Estimates from a network trained on simulations for known or invented materials (not calculations)

ML-DFT-r2SCAN predicts that KLi₃Nb₄O₈ [P3̄m1, No. 164] has a mh of 0.84 m0.
ML-r2SCAN+rVV10 gives Fe(110) on TiSi-ended Ti5Si3(10−11) (Mn5Si3 structure) (remark: this method failed a lab check) a W_sep of 3.86 J/m2.
ML-r2SCAN+rVV10 predicts that melt-quenched amorphous As₂₁Te₄₅Se₃₄ (at.%) (remark: a learned potential made the glass) has an energy of formation ΔEf of 0.07 eV/atom.
ML-DD-RSH-CAM predicts that Cu on Ge's site in TiGeO4 [Cmmm] (remark: further charges may be stable) has a donor level (1+/0) above Ev of 0.39 eV.